| Formula | Symmetry | Functional | Result |
|---|---|---|---|
| hexagonal ordered Mg0.5Zn0.5Cu3 | P-6m2 | ML-r²SCAN | solar absorptivity of the opaque material 19 % |
| triclinic ZnInGaSe3S | P1 | ML-r2SCAN+rVV10 and r2SCAN | effective mass of the hole polaron 0.7 mₑ |